Neither calculated nor measured, every value below is a machine-learned model's estimate of what the named method would find. Some random noise has been added.

This section concerns N on a host lattice site at an interface site in the TiCu/Si(100) stack (remark: an idealized interface), whose segregation energy (best interface site versus semiconductor bulk, negative values favour pile-up) in ML-DFT-r2SCAN is about -2.4 eV.
When a substitutional C atom where Hf meets Si(100) (remark: an idealized interface) is treated with ML-DFT-r2SCAN, the segregation energy (negative when the best interface site is more stable than a site inside the semiconductor) is -1.8 eV.
Here the energy of segregation (dopant at the optimal interface site minus dopant in the semiconductor) for a single S interstitial at the interface that Si(111) forms with Ni5Ga3 (remark: an idealized interface) is given by ML-DFT-r2SCAN as -2.0 eV.
The ML-DFT-r2SCAN number for the interfacial segregation energy of one P atom in place of a host Si atom at the junction of Er2Pt and Si(100) (remark: an idealized interface) is -1.4 eV.
With the ML-DFT-r2SCAN functional, the segregation energy (final minus initial energy as the dopant leaves the semiconductor interior for the best interface site) for a substitutional Te atom at the boundary between SiGe(100) and a film of alpha-FeSi2 (remark: an idealized interface) works out to -1.83 eV.
The dopant segregation energy (positive if the dopant prefers the semiconductor interior to every interface site) that ML-DFT-r2SCAN assigns to one In atom in place of a host Ge atom at the buried interface of Bi-covered Ge(111) (remark: an idealized interface) is about -0.4 eV.
According to ML-DFT-r2SCAN, the segregation energy (final minus initial energy as the dopant leaves the semiconductor interior for the best interface site) for an interstitial Zn atom in the interfacial region of CoSi/Si(111) (remark: an idealized interface) equals -2.06 eV.
The ML-DFT-r2SCAN value of the interface segregation energy (referenced to the dopant inside the semiconductor, negative if the best interface site attracts it) for WGe2 on Ge(111) with a single F interstitial at the interface (remark: an idealized interface) is -0.2 eV.
For the minimum segregation energy (interface minus semiconductor interior, at the most favourable site) for an interstitial Co atom at an interface site in the amorphous Y0.8Al0.2O1.5/Si(100) stack (remark: an idealized interface; a learned potential made the glass), the ML-DFT-r2SCAN value is 0.00 eV.
For a system consisting of C on a host lattice site in the interfacial region of FeGe/Ge(100) (remark: an idealized interface), the ML-DFT-r2SCAN segregation energy is -0.66 eV.
Note that the ML-DFT-r2SCAN interface segregation energy for the Sn_Si substitutional defect at the junction of Sc5Sn3 and Si(100) (remark: an idealized interface) is about -0.4 eV.
When substitutional Sb on the Si site where Hf2Au (relaxed from COD 1510176) meets Si(110) (remark: an idealized interface) is treated with ML-DFT-r2SCAN, the interfacial dopant segregation energy is about -1.1 eV.
Q: What is the ML-DFT-r2SCAN energy of segregation (dopant at the optimal interface site minus dopant in the semiconductor) for a single S atom replacing Si at the buried interface of Sn (white tin)-covered Si(110) (remark: an idealized interface)? A: -2.0 eV.
The ML-DFT-r2SCAN data give the interface segregation energy (lowest-energy interface site minus semiconductor bulk site) for B at a site normally held by Ge at the interface of Ge(111) with an overlayer of PdSi (remark: an idealized interface) as -0.1 eV.
The entry for the Co (hcp)/Ge(110) interface with C at an interstitial site (remark: an idealized interface) records the ML-DFT-r2SCAN dopant segregation energy (positive if the dopant prefers the semiconductor interior to every interface site) as about -4.1 eV.
In the case of Sn occupying one Si site where ZrW2 meets Si(110) (remark: an idealized interface), the interface segregation energy from ML-DFT-r2SCAN is -0.58 eV.
For the segregation energy (negative when the best interface site is more stable than a site inside the semiconductor) for the BaGe/Si(111) heterointerface hosting substitutional B on the Si site (remark: an idealized interface), the ML-DFT-r2SCAN value is about -1.0 eV.
